These calculated values have been blurred a little, so none is exact

{"formula": "Y2O3", "sg": "Ia-3", "case": "Cl interstitial migration, bixbyite, +1 charge state", "xc": "approximate HSE06 hybrid DFT", "three-dimensional migration energy [eV]": 1.54}
{"formula": "Cu2O", "sg": "Pn-3m", "case": "Zn interstitial migration, cuprite, +2 charge state", "xc": "approximate r2SCAN meta-GGA", "remark": "In r2SCAN a form with the displaced host atom further from the guest, or the host further rearranged, lies up to 0.1 eV below the lowest compact form; The lowest form's or the saddle's largest moves, in the smaller cell and then in HSE06, add up to over 0.8 Å, so HSE06's value is less sure", "three-dimensional migration energy [eV]": 0.17}
{"formula": "InGaZnO4", "sg": "P2/m", "case": "defect pair of N substituting for O and F substituting for O (N_O–F_O), an ordered alloy", "xc": "approximate HSE06 hybrid DFT", "(3+/+) charge transition level above the VBM [eV]": 0.38}
{"formula": "HfO2", "sg": "Pca21", "case": "Al on Hf's site next to Ta on Hf's site", "xc": "approximate HSE06 hybrid DFT", "remark": "some electrons of Al_Hf–Ta_Hf(-8) may be the host's own; Al_Hf–Ta_Hf(-8) may not be converged; some electrons of Ta_Hf(-5) may be the host's own; Ta_Hf(-5) may not be converged", "binding energy (> 0 is attractive) for Al_Hf⁻ + Ta_Hf⁵⁻ + 2 e⁻ → (Al_Hf-Ta_Hf)⁸⁻ [eV]": 0.06}
{"formula": "ZnSe", "case": "defect pair of the Zn vacancy and Li substituting for Zn (V_Zn–Li_Zn)", "xc": "approximate HSE06 hybrid DFT", "remark": "Li_Zn–v_Zn can rearrange into a lower defect", "(0/-) charge transition level above the VBM [eV]": 0.6}
{"formula": "GaAs", "case": "vacancy-assisted diffusion of substitutional S on As sites, +2 charge state", "xc": "approximate r2SCAN meta-GGA", "remark": "The guest and the vacancy have formal charges of one sign, so they may repel, and be kept together only by the definition", "three-dimensional migration energy [eV]": 1.64}
{"formula": "alpha-Al2O3", "sg": "R-3c", "case": "Hf on Al's site next to La on Al's site", "xc": "approximate HSE06 hybrid DFT", "binding energy (> 0 is attractive) for Hf_Al⁺ + La_Al⁺ → (Hf_Al-La_Al)²⁺ [eV]": -0.1}
{"formula": "m-ZrO2", "case": "defect pair of Y substituting for Zr and Sr substituting for Zr (Y_Zr–Sr_Zr)", "xc": "approximate HSE06 hybrid DFT", "remark": "the host may rearrange around Sr_Zr–Y_Zr(-1)", "(-/3-) charge transition level above the VBM [eV]": 1.35}
{"formula": "Si", "case": "defect pair of a substitutional Te dopant and a substitutional Sb dopant (Te_Si–Sb_Si)", "xc": "approximate HSE06 hybrid DFT", "binding energy (> 0 is attractive) for Sb_Si⁺ + Te_Si⁰ → (Sb_Si-Te_Si)⁺ [eV]": 0.3}
{"formula": "alpha-quartz SiO2", "case": "defect pair of a H interstitial defect and B substituting for Si (H_i–B_Si)", "xc": "approximate HSE06 hybrid DFT", "binding energy (> 0 is attractive) for neutral pair from neutral constituents [eV]": 5.54}
{"formula": "β-Ga2O3", "case": "defect pair of N substituting for O and Al substituting for Ga (N_O–Al_Ga)", "xc": "approximate HSE06 hybrid DFT", "remark": "Al_Ga–N_O(+5) may not be converged; Al_Ga–N_O(+4) has rearranged away from the named sites; the host may rearrange around Al_Ga–N_O(+4); the host may rearrange around Al_Ga–N_O(+5)", "(5+/4+) charge transition level above the VBM [eV]": -0.11}
{"formula": "rhombohedral LaAlO3", "sg": "R-3c", "case": "defect pair of Sr substituting for La and Si substituting for Al (Sr_La–Si_Al)", "xc": "approximate HSE06 hybrid DFT", "binding energy (> 0 is attractive) for Si_Al⁺ + Sr_La⁻ → (Si_Al-Sr_La)⁰ [eV]": 0.81}
{"formula": "SiC", "sg": "P6_3mc", "case": "Zr interstitial migration, 4H, +4 charge state", "xc": "approximate r2SCAN meta-GGA", "barrier to migration along the (0 0 1) plane [eV]": 1.39}
{"formula": "2H-WSe2", "sg": "P6_3/mmc", "case": "defect pair of N substituting for Se and N substituting for Se (N_Se–N_Se)", "xc": "approximate HSE06 hybrid DFT", "remark": "N_Se–N_Se(-2) has its parts in two layers", "binding energy (> 0 is attractive) for EF = Ev + Eg/2 [eV]": -0.41}
{"formula": "zinc blende SiGe", "sg": "F-43m", "case": "defect pair of the Ge vacancy and B substituting for Ge (V_Ge–B_Ge), an ordered alloy", "xc": "approximate HSE06 hybrid DFT", "remark": "B_Ge–v_Ge(+1) can rearrange into a lower defect; B_Ge–v_Ge(0) can rearrange into a lower defect; at or just beyond a band edge in HSE06", "(+/0) charge transition level above the VBM [eV]": 0.23}
{"formula": "CdTe", "case": "As substituting for Te (As_Te)", "xc": "approximate HSE06 hybrid DFT", "remark": "the host may rearrange around As_Te(+1)", "(+/-) charge transition level above the VBM [eV]": 0.8}
{"formula": "Mo", "case": "B interstitial migration", "xc": "approximate r2SCAN meta-GGA", "three-dimensional migration energy [eV]": 1.4}
{"formula": "HfZrO4", "sg": "Pc", "case": "defect pair of the O vacancy and Al substituting for Zr (V_O–Al_Zr), an ordered alloy", "xc": "approximate HSE06 hybrid DFT", "binding energy (> 0 is attractive) for Al_Zr⁻ + V_O²⁻ → (Al_Zr-V_O)³⁻ [eV]": -0.18}
{"formula": "diamond-cubic Ge", "sg": "Fd-3m", "case": "vacancy of Ge next to a vacancy of Ge", "xc": "approximate HSE06 hybrid DFT", "binding energy (> 0 is attractive) for n-type limit, EF = Ec [eV]": 0.61}
{"formula": "Si3N4", "sg": "P6_3/m", "case": "Al interstitial migration, β-phase, +1 charge state", "xc": "approximate HSE06 hybrid DFT", "migration energy barrier along the [0 0 1] direction [eV]": 0.05}
{"formula": "zinc-blende InP", "sg": "F-43m", "case": "Se on P's site next to Si on In's site", "xc": "approximate HSE06 hybrid DFT", "binding energy (> 0 is attractive) for Se_P⁺ + Si_In⁺ → (Se_P-Si_In)²⁺ [eV]": -0.51}
{"formula": "hafnon (HfSiO4)", "case": "defect pair of Ti substituting for Hf and La substituting for Hf (Ti_Hf–La_Hf)", "xc": "approximate HSE06 hybrid DFT", "binding energy (> 0 is attractive) for La_Hf⁺ + Ti_Hf⁰ → (La_Hf-Ti_Hf)⁺ [eV]": 0.58}
{"formula": "ZnTe", "case": "zinc–tellurium divacancy (V_Zn–V_Te)", "xc": "approximate HSE06 hybrid DFT", "(0/2-) charge transition level above the VBM [eV]": 0.98}
{"formula": "ZrSiO4", "sg": "I41/amd", "case": "P on Si's site next to a vacancy of O", "xc": "approximate HSE06 hybrid DFT", "(+/0) charge transition level above the VBM [eV]": 5.7}
{"formula": "MgO", "case": "Br interstitial migration, -1 charge state", "xc": "approximate HSE06 hybrid DFT", "three-dimensional migration energy [eV]": 2.24}
{"formula": "CuAu-I ordered InGaAs2", "sg": "P-4m2", "case": "Sn on In's site next to a vacancy of In, an ordered alloy", "xc": "approximate HSE06 hybrid DFT", "remark": "Sn_In–v_In can rearrange into a lower defect", "(-/2-) charge transition level above the VBM [eV]": 0.36}
{"formula": "cubic diamond (C)", "case": "defect pair of a substitutional S dopant and a substitutional Al dopant (S_C–Al_C)", "xc": "approximate HSE06 hybrid DFT", "binding energy (> 0 is attractive) for neutral pair from neutral constituents [eV]": 4.73}
{"formula": "wurtzite ZnO", "sg": "P63mc", "case": "In on Zn's site next to In on Zn's site", "xc": "approximate HSE06 hybrid DFT", "binding energy (> 0 is attractive) for n-type limit, EF = Ec [eV]": -0.93}
{"formula": "SnO2", "sg": "P4_2/mnm", "case": "Cu interstitial migration, rutile, +2 charge state, unpaired electrons: 1", "xc": "approximate r2SCAN meta-GGA", "migration energy barrier along the [0 0 1] direction [eV]": 0.74}
{"formula": "AlN", "case": "defect pair of the Al vacancy and Mg substituting for Al (V_Al–Mg_Al)", "xc": "approximate HSE06 hybrid DFT", "remark": "Mg_Al–v_Al(+2) can rearrange into a lower defect; the host may rearrange around Mg_Al–v_Al(+2); Mg_Al–v_Al can rearrange into a lower defect; v_Al can rearrange into a lower defect", "binding energy (> 0 is attractive) for Mg_Al⁰ + V_Al⁺ + h⁺ → (Mg_Al-V_Al)²⁺ [eV]": 0.97}
{"formula": "cubic In2O3", "case": "defect pair of a F interstitial defect and a F interstitial defect (F_i–F_i)", "xc": "approximate HSE06 hybrid DFT", "remark": "F_i–F_i can rearrange into a lower defect; F_i can rearrange into a lower defect", "binding energy (> 0 is attractive) for F_i⁻ + F_i⁻ → (F_i-F_i)²⁻ [eV]": -0.3}
{"formula": "GaP", "case": "Cl interstitial migration, -1 charge state", "xc": "approximate HSE06 hybrid DFT", "three-dimensional migration energy [eV]": 0.62}